ML-HSE predicts that Cs5Cd6Si3Ge2TeS18 [P-1] has an estimated E_gap of 1.6 eV.

ML-HSEsol predicts that Zn3AsI2Cl [Pm] has an estimated E_gap of 2.3 eV.

ML-HSE predicts that LaBN [Cmcm] has an estimated E_gap of 0.0 eV.

ML-HSE predicts that CoRhGaSi [F-43m] has an estimated E_gap of 0.0 eV.

ML-HSE06+D3 gives MgFeC8O8N12H20Cl4 [P-1] an estimated E_gap of 3.8 eV.

ML-HSE gives Ba3CaMoRuO9 [P1] an estimated E_gap of 1.7 eV.

ML-DD-r²SCANH with spin-orbit coupling predicts that NiGe3P2S9 [P212121] has an estimated E_gap of 2.7 eV.

ML-HSE gives CsYCd2Te4 [P-3m1] an estimated E_gap of 2.0 eV.